Rough figures, taken from calculations and perturbed at random

At the approximate HSE06 level, O at a site normally held by N adjacent to the N vacancy in β-Si3N4 shows a +2/0 level below the conduction band minimum of 3.41 eV.

At the approximate HSE06 level, strontium in place of one hafnium atom in monoclinic HfO2 (P21/c) (remark: the host may rearrange around Sr_Hf(+1); the host may rearrange around Sr_Hf(0)) shows a thermodynamic +1/0 level above the valence band of 0.13 eV.

According to approximate HSE06, one H atom in an interstitial position directly beside the H_i defect in bixbyite In2O3 has a fixed-charge binding energy (q = +2) of -0.57 eV.

According to approximate HSE06, the N_O-V_Zn pair in crystalline InGaZnO4, with Ga and Zn ordered in rows (remark: the host may rearrange around N_O–v_Zn(+1); N_O–v_Zn can rearrange into a lower defect) has a position of the +1/-2 level above the VBM of 2.36 eV.

At the approximate HSE06 level, Al on Ge's site next to P on Ge's site in diamond-cubic Ge shows a binding energy at E_F = the valence band's top of 0.45 eV.

According to approximate HSE06, C on N's site next to O on N's site in bulk hexagonal BN has a stabilization energy of the pair in C_N(0) + O_N(+1) → C_N–O_N(+1) of -0.13 eV.

According to approximate HSE06, mobile interstitial Sb, q = -1 in ZrO2 (monoclinic) has a migration energy (within the (1 0 0) plane) of 1.81 eV.

According to approximate HSE06, a nearest-neighbor pair of substitutional Y on the Zr sublattice and W in place of one Hf atom in Hf0.5Zr0.5O2 in hafnia's polar orthorhombic form, with Hf and Zr in alternate (001) planes (remark: some electrons of W_Hf–Y_Zr(-5) may be the host's own; some electrons of W_Hf(-4) may be the host's own) has a stabilization energy of the pair in W_Hf(-4) + Y_Zr(-1) → W_Hf–Y_Zr(-5) of -0.58 eV.